Surrogate-model predictions

According to ML-r2SCAN+rVV10, CuSe2(001) [Pnnm] grown on TaNi2(110) [I4/mmm] has a work of separation of 3.16 J/m².
At the ML-r2SCAN+rVV10 level, Ti3AlC(100) [Pm-3m] grown on LuPd(100) [Pm-3m] shows a work of separation of 3.12 J/m².
According to ML-r2SCAN+rVV10, Ag(110) [Fm-3m] grown on HoRh(100) [Pm-3m] has a work of separation of 2.76 J/m².
According to ML-r2SCAN+rVV10, BaCu2O2(112) [I41/amd] grown on SrAs(10-10) [P-62m] has a work of separation of 1.7 J/m².
According to ML-r2SCAN+rVV10, R32 Ni3S2(01-12) on Pm-3m Ba3SnO(100) has a work of separation of 2.07 J/m².
At the ML-r2SCAN+rVV10 level, P63/mmc Mg(0001) on P63/mmc Ti(10-10) shows a work of separation of 2.36 J/m².
At the ML-r2SCAN+rVV10 level, Ir(111) [Fm-3m] grown on Nb2B3(010) [Cmcm] shows a work of separation of 5.42 J/m².
According to ML-r2SCAN+rVV10, Hf3Si2(100) [P4/mbm] grown on ScTaO4(010) [P2/c] (remark: this method failed a lab check: work of separation) has a work of separation of 1.98 J/m².
According to ML-r2SCAN+rVV10, C(110) [Fd-3m] grown on ZnAs(100) [Pbca] has a work of separation of 2.12 J/m².
At the ML-r2SCAN+rVV10 level, Cmmm BiTi8O7(010) on P63/mcm Sc5Ge3(10-10) shows a work of separation of 2.36 J/m².
According to ML-r2SCAN+rVV10, the Zr(0001)/MoN-ended MoN(11−20) interface (remark: this method has passed no lab check, and failed one on pairs that react) has a work of separation of 4.53 J/m².
According to ML-r2SCAN+rVV10, Hf2S(10-12) [P63/mmc] grown on Ti3B4(001) [Immm] has a work of separation of 2.99 J/m².
According to ML-r2SCAN+rVV10, Nb(110) [Im-3m] grown on ZrAl3(001) [I4/mmm] has a work of separation of 4.33 J/m².
At the ML-r2SCAN+rVV10 level, Ta3Al2C(110) [P4132] grown on Ti3AlC(110) [Pm-3m] shows a work of separation of 4.5 J/m².
At the ML-r2SCAN+rVV10 level, BaNb4O6(001) [P4/mmm] grown on Ca2Nb2O7(110) [Fd-3m] (remark: this method failed a lab check: work of separation) shows a work of separation of 1.09 J/m².
At the ML-r2SCAN+rVV10 level, Th(100) [Fm-3m] grown on ZnSnSb2(110) [I-42d] (remark: this method failed a lab check: work of separation) shows a work of separation of 1.87 J/m².
At the ML-r2SCAN+rVV10 level, the Pd(111)/MgF2(101) interface (remark: this method failed a lab check: a work of adhesion's change between two substrates) shows a work of separation of 0.61 J/m².
According to ML-r2SCAN+rVV10, Al(110) [Fm-3m] grown on CuGaSe2(110) [I-42d] (remark: this method failed a lab check: work of separation) has a work of separation of 1 J/m².
According to ML-r2SCAN+rVV10, HfRu(111) [Pm-3m] grown on SiGe(110) [F-43m] (remark: this method failed a lab check: work of separation) has a work of separation of 3.85 J/m².
According to ML-r2SCAN+rVV10, ZnS(110) [F-43m] grown on Cu2ZnGeS4(110) [I-42m] has a work of separation of 0.74 J/m².
At the ML-r2SCAN+rVV10 level, HfRu(110) [Pm-3m] grown on Ti3AlN(110) [Pm-3m] shows a work of separation of 4.2 J/m².
At the ML-r2SCAN+rVV10 level, TiN(001) on WO2(111) (tugarinovite structure) (remark: this method has passed no lab check, and failed one on pairs that react) shows a work of separation of 1.68 J/m².
At the ML-r2SCAN+rVV10 level, TmMg(110) [Pm-3m] grown on Fe(100) [Im-3m] shows a work of separation of 3.12 J/m².
According to ML-r2SCAN+rVV10, Nb6C5(110) [C2/m] grown on TiO2(101) [I41/amd] (remark: this method failed a lab check: work of separation) has a work of separation of 2.13 J/m².